Machine-learning estimates, not calculations

ML-estimated DFT (r2SCAN) predicts that Cr migration by the vacancy mechanism in Au in Fm-3m (fcc, on Au's site, paired with a vacancy of Au) has a migration barrier of 0.73 eV.

estimated hybrid DFT (HSE06) gives the complex formed by F on the O site and interstitial N in monoclinic ZrO$_{2}$ in P2$_{1}$/c (remark: shallow levels aren't counted) a charge-state transition level (+2/0) referenced to the VBM of 2.27 eV.

ML-hybrid DFT (HSE06) gives the complex formed by O on the P site and Sc on the In site in zinc-blende InP in F$\bar{4}$3m (remark: shallow levels aren't counted) a charge-state transition level (+1/0) referenced to the VBM of 1.15 eV.

ML-estimated hybrid DFT (HSE06) gives the complex formed by Ag on the Zn site and F on the S site in zinc-blende ZnS a complex binding energy for (Ag$_{Zn}$–F$_{S}$)$^{+1}$ formed from Ag$_{Zn}^{0}$ + F$_{S}^{+1}$ (isolated defects minus complex) of 0.63 eV.

ML-estimated hybrid DFT (HSE06) predicts that interstitial C next to interstitial Cr in wurtzite AlN in P63mc has a complex binding energy for neutral pair from neutral constituents (isolated defects minus complex) of 2.95 eV.

ML-predicted hybrid DFT (HSE06) predicts that the complex formed by As on the O site and interstitial Fe in sapphire (Al$_{2}$O$_{3}$) has a complex binding energy for E$_{F}$ at midgap (isolated defects minus complex) of 1.31 eV.

estimated hybrid DFT (HSE06) predicts that the complex formed by C on the La site and Nb on the La site in hexagonal La$_{2}$O$_{3}$ in P$\bar{3}$m1 has a complex binding energy for (C$_{La}$–Nb$_{La}$)$^{+1}$ formed from C$_{La}^{+1}$ + Nb$_{La}^{0}$ (isolated defects minus complex) of 1.07 eV.

ML-estimated hybrid DFT (HSE06) predicts that Al on Zn's site next to Sc on Ga's site in InGaZnO4 in P2/m (an ordered alloy) has a complex binding energy for neutral pair from neutral constituents (isolated defects minus complex) of 0.05 eV.

ML-estimated DFT (r2SCAN) gives As$_{i}$ migration in orthorhombic Si$_{2}$N$_{2}$O (charge state +3) a migration barrier of 1.08 eV.

ML-hybrid DFT (HSE06) predicts that the complex formed by Ga on the Sc site and Ti on the Sc site in bixbyite Sc$_{2}$O$_{3}$ has a complex binding energy for (Ga$_{Sc}$–Ti$_{Sc}$)$^{0}$ formed from Ga$_{Sc}^{0}$ + Ti$_{Sc}^{0}$ (isolated defects minus complex) of 0.08 eV.

ML-hybrid DFT (HSE06) predicts that the complex formed by C on the O site and Y on the In site in bixbyite In$_{2}$O$_{3}$ (remark: shallow levels aren't counted) has a charge-state transition level (+4/+2) referenced to the VBM of 2.22 eV.

estimated hybrid DFT (HSE06) predicts that Li on Sn's site next to interstitial Co in rutile SnO2 in P42/mnm (remark: shallow levels aren't counted) has a charge-state transition level (0/-1) under the CBM of 1.19 eV.

ML-hybrid DFT (HSE06) predicts that the complex formed by Lu on the Ti site and a Ti interstitial in rutile TiO$_{2}$ (remark: shallow levels aren't counted) has a charge-state transition level (+1/0) referenced to the VBM of 3.21 eV.

ML-predicted hybrid DFT (HSE06) predicts that the complex formed by Ga on the Mg site and Zr on the Mg site in periclase (MgO) has a complex binding energy for neutral pair from neutral constituents (isolated defects minus complex) of 1.17 eV.

surrogate hybrid DFT (HSE06) predicts that the complex formed by interstitial H and interstitial Mn in zinc-blende GaSb in F$\bar{4}$3m has a complex binding energy for E$_{F}$ at the CBM (isolated defects minus complex) of 0.84 eV.

ML-estimated hybrid DFT (HSE06) gives the complex formed by substitutional Ag and interstitial Na in diamond cubic Si in Fd$\bar{3}$m (remark: shallow levels aren't counted) a charge-state transition level (+1/0) referenced to the VBM of 0.37 eV.

estimated hybrid DFT (HSE06) predicts that O on Hf's site next to W on Hf's site in monoclinic HfO2 in P21/c has a complex binding energy for (O$_{Hf}$–W$_{Hf}$)$^{0}$ formed from O$_{Hf}^{-1}$ + W$_{Hf}^{+1}$ (isolated defects minus complex) of 1.16 eV.

ML-hybrid DFT (HSE06) gives the complex formed by Fe on the Ga site and interstitial N in monoclinic Ga$_{2}$O$_{3}$ a complex binding energy for Fermi level at the host's own trapped hole's level (isolated defects minus complex) of -0.38 eV.

ML-estimated hybrid DFT (HSE06) gives the complex formed by a N vacancy defect and interstitial F in wurtzite GaN a complex binding energy for neutral pair from neutral constituents (isolated defects minus complex) of 4.13 eV.

ML-predicted DFT (r2SCAN) gives diffusion of N-site Y via N vacancies in WC-type TaN a migration barrier of 4.75 eV.

estimated hybrid DFT (HSE06) gives the complex formed by Ta on the Si site and a Si vacancy defect in beta-Si$_{3}$N$_{4}$ in P6$_{3}$/m a complex binding energy for (Ta$_{Si}$–Vac$_{Si}$)$^{-3}$ formed from Ta$_{Si}^{+1}$ + Vac$_{Si}^{-4}$ (isolated defects minus complex) of 3.59 eV.

ML-estimated hybrid DFT (HSE06) gives the complex formed by Y on the Ce site and Zr on the Ce site in fluorite CeO$_{2}$ a complex binding energy for (Y$_{Ce}$–Zr$_{Ce}$)$^{-1}$ formed from Y$_{Ce}^{-1}$ + Zr$_{Ce}^{0}$ (isolated defects minus complex) of 0.21 eV.

ML-estimated hybrid DFT (HSE06) gives C on Ga's site next to Mg on Ga's site in zinc-blende GaP in F-43m a complex binding energy for (C$_{Ga}$–Mg$_{Ga}$)$^{0}$ formed from C$_{Ga}^{+1}$ + Mg$_{Ga}^{-1}$ (isolated defects minus complex) of 0.61 eV.

ML-DFT (r2SCAN) predicts that Ta migration by the interstitial mechanism in Y3Al5O12 in Ia-3d (garnet, charge +3) has a migration barrier of 1.5 eV.